At the ML-HSE06+SOC level, a GaAs0.5625Sb0.4375/InAs0.875Sb0.125 heterostructure, strained to Zn0.9375Mg0.0625Te (110) (remark: this method failed a lab check) shows a VBO (GaAs0.5625Sb0.4375 relative to InAs0.875Sb0.125) of 0.23 eV. At the ML-RPBE level, the TaZr3Sc4N8(01-12) surface in No. 166 shows a *CO adsorption energy ΔE from RPBE of -0.88 eV. At the ML-r2SCAN level, AuFe4W in No. 216 shows a ΔHf of 0.16 eV atom⁻¹. According to ML-r²SCAN+rVV10, R-3m CaCN2(01-12) on Fm-3m YH2(111) (remark: this method failed a lab check) has an ideal work of separation (W_sep) of 0.84 J/m^2.